Estimated by a model fitted to DFT

Fm-3m La(100) on I4/mmm HfH2(112); surrogate r2SCAN+rVV10; interface separation energy: 2.2 J/m2
hexagonal La(0001)/tetragonal Ni$_{2}$B(211) junction; surrogate r2SCAN+rVV10; interface separation energy: 3.6 J/m2
I4/mmm In(101) on I41md NbP(001); surrogate r2SCAN+rVV10; interface separation energy: 2.9 J/m2
Pt3Sn(111) on NbSi2(0001) (C40 structure); surrogate r2SCAN+rVV10 (remark: this method has passed no lab check, and failed one on pairs that react); work of interfacial separation per unit area: 3.8 J/m2
D0a TaNi$_{3}$(100)/orthorhombic Sr$_{2}$Sn(001) junction; surrogate r2SCAN+rVV10 (remark: this method failed a lab check: work of separation); interface separation energy: 2 J/m2
C49 ZrSi$_{2}$(010)/trigonal CaSb$_{2}$O$_{6}$(10$\bar{1}$2) junction; surrogate r2SCAN+rVV10 (remark: this method failed a lab check: work of separation); interface separation energy: 3 J/m2
tetragonal Dy$_{2}$O$_{2}$Te(101)/tetragonal Sm$_{2}$O$_{2}$Te(101) junction; surrogate r2SCAN+rVV10; interface separation energy: 1.8 J/m2
Pm-3m NdZn(110) on F-43m TbNiSb(110); surrogate r2SCAN+rVV10 (remark: this method failed a lab check: work of separation); interface separation energy: 2.2 J/m2
tetragonal NbTe$_{4}$(110)/cubic Ir(110) junction; surrogate r2SCAN+rVV10; interface separation energy: 2.4 J/m2
L12 Ni$_{3}$Si(111)/cubic LaSe(100) junction; surrogate r2SCAN+rVV10; interface separation energy: 2.2 J/m2
Tl(0001) on TiC(110) (rock salt structure); surrogate r2SCAN+rVV10 (remark: this method has passed no lab check, and failed one on pairs that react); work of interfacial separation per unit area: 1.8 J/m2
bcc K(111)/rhombohedral RbLaSe$_{2}$(0001) junction; surrogate r2SCAN+rVV10 (remark: this method failed a lab check: work of separation); interface separation energy: 0.5 J/m2